Machine-learning estimates, not calculations

P6/mmm YCo5(11-21) on Pm-3n V3Si(110) was studied in surrogate r²SCAN+rVV10, where its work of separation equals 4.46 J/m². body-centered cubic Li (111) covered by B32 LiGa (111) was studied in surrogate r²SCAN+rVV10, where its work of separation equals 1.13 J/m².